Within ML-r²SCAN, hafnium in ruthenium at 400 K is found to have a segregation free energy at grain boundaries (ΔF_seg) of -0.50 eV.
Ir in Ru at 550 K was studied in ML-r²SCAN, where its segregation free energy at grain boundaries (ΔF_seg) equals -0.16 eV.
Within ML-r²SCAN, cadmium in nickel at 550 K is found to have a segregation free energy at grain boundaries (ΔF_seg) of -0.73 eV.
zinc in ruthenium at 600 K was studied in ML-r²SCAN, where its segregation free energy at grain boundaries (ΔF_seg) equals -0.47 eV.
Within ML-r²SCAN, zinc in silver at 800 K is found to have a segregation free energy at grain boundaries (ΔF_seg) of -0.14 eV.
fluorine in tantalum at 500 K was studied in ML-r²SCAN, where its segregation free energy at grain boundaries (ΔF_seg) equals -1.46 eV.
gold in aluminum at 900 K was studied in ML-r²SCAN, where its segregation free energy at grain boundaries (ΔF_seg) equals -0.43 eV.
Within ML-r²SCAN, tin in molybdenum at 500 K is found to have a segregation free energy at grain boundaries (ΔF_seg) of -0.94 eV.
Within ML-r²SCAN, osmium in tantalum at 600 K is found to have a segregation free energy at grain boundaries (ΔF_seg) of -0.37 eV.
Within ML-r²SCAN, hydrogen in gold at 750 K is found to have a segregation free energy at grain boundaries (ΔF_seg) of -0.13 eV.
Within ML-r²SCAN, antimony in copper at 650 K is found to have a segregation free energy at grain boundaries (ΔF_seg) of -0.72 eV.
iron in ruthenium at 750 K was studied in ML-r²SCAN, where its segregation free energy at grain boundaries (ΔF_seg) equals -0.28 eV.